Rough figures, taken from calculations and perturbed at random.

Question: For 1L-Bi2Te3/1L-MoSi2N4, what is the CBM of the top layer relative to the bottom layer in approximate r²SCAN+rVV10 with HSE06 band edges? Answer: -1.36 eV.
Modelling 1L-MoTe2/1L-BiTeI (remark: unreliable, as it has next to no gap) with approximate r²SCAN+rVV10 with HSE06 band edges, one finds that the CBM of the top layer relative to the bottom layer is 1.1 eV.
Estimated CBM of the top layer relative to the bottom layer for MoTe2 on CdPSe3 (approximate r²SCAN+rVV10 with HSE06 band edges): about 0.09 eV.
The approximate r²SCAN+rVV10 with HSE06 band edges prediction for the CBM of the top layer relative to the bottom layer of 1L-WTeS/1L-MgPSe3 is -0.6 eV.
